Approximate values: calculated results with some random noise added.

Turning to In in place of Ge or Si at the interface of Si0.75Ge0.25 on Si(110) (0.6×10¹⁴ per cm²) (remark: the alloy is an ordered stand-in), the approximate r2SCAN segregation energy (from the interior of Si0.75Ge0.25) amounts to 0.09 eV.
Based on approximate r2SCAN, the segregation energy (from the interior of Ge) for Cu in an interfacial interstitial site of the Ge-on-Si(110) heterostructure (2D concentration of 0.8×10¹⁴ atoms per cm²) (remark: another sort of site lies lower) is estimated at -0.42 eV.
The value we adopt for the approximate r2SCAN segregation energy (from the interior of AlAs) of an interstitial hydrogen atom at the interface of AlAs grown on (001)-oriented GaAs (2D concentration of 1.56×10¹⁴ atoms per cm²) (remark: a nearly equal site gives another shift) is 0.0 eV.
For the segregation energy (from the interior of GaSb) for Zn substituting for Ga at the InAs/GaSb(001) heterointerface (2D concentration of 1.33×10¹⁴ atoms per cm²), the approximate HSE06 value is -0.05 eV.
For Cl as an interstitial at the interface of Si0.5Ge0.5 on Si(110) (1.19×10¹⁴ per cm²) (remark: the alloy is an ordered stand-in), the segregation energy (from the interior of Si) expected from approximate HSE06 is -0.2 eV.
In the approximate HSE06 description of interstitial Cu at the Si0.75Ge0.25/Si(001) interface (2D concentration of 1.69×10¹⁴ atoms per cm²) (remark: the alloy is an ordered stand-in), the segregation energy (from the interior of Si0.75Ge0.25) is about -0.12 eV.
According to approximate HSE06, the segregation energy (from the interior of GaSb) for Mg in place of Ga at the interface of InAs on GaSb(001) (1.33×10¹⁴ per cm²) equals about 0.01 eV.
For a system consisting of O substituting for As at the Al0.5Ga0.5As/GaAs(001) heterointerface (2D concentration of 0.78×10¹⁴ atoms per cm²), the approximate r2SCAN segregation energy (from the interior of Al0.5Ga0.5As) is about -0.04 eV.
